Estimated by a model fitted to DFT

When a La₂O₂Se(0001)/Ca₂V₂O₇(101) stack is calculated with estimated r²SCAN+rVV10, the separation work is 0.8 J m-2.

We ran estimated r²SCAN+rVV10 on a BaAg₅(112̄1)/Ag(111) stack and found that its separation work is 1.8 J m-2.

When a Cs(100)/CaAg(001) stack is calculated with estimated r²SCAN+rVV10, the separation work is 0.5 J m-2.

When a Ru(101̄1)/KNdTe₂(101̄4) stack is calculated with estimated r²SCAN+rVV10 (remark: this method failed a lab check: work of separation), the separation work is 1.8 J m-2.

When a TaN(101̄0) [P6̄m2]/BaH₂(100) stack is calculated with estimated r²SCAN+rVV10 (remark: this method failed a lab check: work of separation), the separation work is 1.3 J m-2.

When an AlTi₄N₃(0001)/YSb(100) stack is calculated with estimated r²SCAN+rVV10, the separation work is 2.5 J m-2.

We ran estimated r²SCAN+rVV10 on a ZrC(100)/InGaO₃(0001) stack (remark: this method failed a lab check: work of separation) and found that its separation work is 1.6 J m-2.

When a TaB(010)/NbC(100) stack is calculated with estimated r²SCAN+rVV10, the separation work is 6.2 J m-2.

When a Pd(110)/Ti₅Si₃(101̄1) stack is calculated with estimated r²SCAN+rVV10, the separation work is 5 J m-2.

When Ta(110) on WSi2(001) (molybdenum disilicide structure) is calculated with estimated r²SCAN+rVV10 (remark: this method has passed no lab check, and failed one on pairs that react), the ideal work of separation (W_sep) is 4.6 J m-2.

When a TiO(001)/BaAg₅(112̄1) stack is calculated with estimated r²SCAN+rVV10, the separation work is 1.5 J m-2.

We ran estimated r²SCAN+rVV10 on Cmcm NbB(010) on C2/m NbAs2(20-1) and found that its separation work is 3.7 J m-2.

We ran estimated r²SCAN+rVV10 on a TaSi₂(101̄0)/LaPd₃(110) stack and found that its separation work is 3.7 J m-2.

We ran estimated r²SCAN+rVV10 on a SrPd₅(0001)/Sb₂TeSe₂(0001) stack (remark: this method failed a lab check: work of separation) and found that its separation work is 1.5 J m-2.

We ran estimated r²SCAN+rVV10 on a Ta₂N(112̄1̄)/CaTi₂O₄(001) stack and found that its separation work is 2.4 J m-2.

When I4/mmm TiAl3(001) on Fm-3m PtSn2(110) is calculated with estimated r²SCAN+rVV10, the separation work is 2.3 J m-2.

We ran estimated r²SCAN+rVV10 on a SrTa₂O₆(100)/KF(100) stack and found that its separation work is 0.6 J m-2.

When a PtCoO₂(011̄2)/SrTl(110) stack is calculated with estimated r²SCAN+rVV10, the separation work is 2.1 J m-2.

We ran estimated r²SCAN+rVV10 on a CsCl(110)/Pb₂ZrTiO₆(100) [perovskite (110)] stack and found that its separation work is 0.5 J m-2.

We ran estimated r²SCAN+rVV10 on a TiRe(110)/Rh(100) stack and found that its separation work is 5.9 J m-2.

When Fe(110) in contact with spinel-structured MgAl₂O₄(001) is calculated with estimated r²SCAN+rVV10 (remark: this method failed a lab check: a work of adhesion's change between two substrates), the ideal work of separation (W_sep) is 1.1 J m-2.

We ran estimated r²SCAN+rVV10 on an YPt₃(111)/YPO₄(110) stack (remark: this method failed a lab check: work of separation) and found that its separation work is 1.5 J m-2.

When a ZrRh₃(111)/NbTe₂(101̄) stack is calculated with estimated r²SCAN+rVV10, the separation work is 1.8 J m-2.

We ran estimated r²SCAN+rVV10 on a TaN(101̄1) [P6̄m2]/TlCl(100) stack (remark: this method failed a lab check: work of separation) and found that its separation work is 1.3 J m-2.